Q: What does ML-r2SCAN give for TiAs2O7 (I4_1/a)?
A: The Poisson ratio (ν) is 0.249.

Q: What does ML-r2SCAN give for NaYSi2O6 (C2/c)?
A: The Debye temperature is 547 K.

Task: estimate the ML-r2SCAN+rVV10 shifted to the HSE06 gap result for Ba5BiSbO2 (P4/mmm).
Answer: direct absorption onset at α = 1 μm⁻¹ 0.95 eV

Task: estimate the ML-r2SCAN result for Pd3NiSb2 (I4/mmm).
Answer: lowest principal unscreened plasma frequency 4.38 eV

Q: What does ML-r2SCAN give for AgPt (Pm-3m) (remark: probably metallic, and in good metals electrons carry most of the heat)?
A: The amorphous limit of the lattice thermal conductivity is 0.658 W m-1 K-1.

Q: What does ML-r2SCAN+rVV10 give for C20H19NO4S (P1)?
A: The spin-orbit-corrected cohesive energy E_coh is 5.00 eV/atom.

Task: estimate the ML-r2SCAN result for the (001) NdCoGeF surface (P4/nmm).
Answer: isotropic part of the surface stress tensor (positive for tension) 0.81 N/m

Q: What does ML-r2SCAN+rVV10 give for orthorhombic GeS(001) on a chalcopyrite MgGeAs2(100) substrate?
A: The shortest nearest-neighbour distance across the interface is 2.34 angstrom.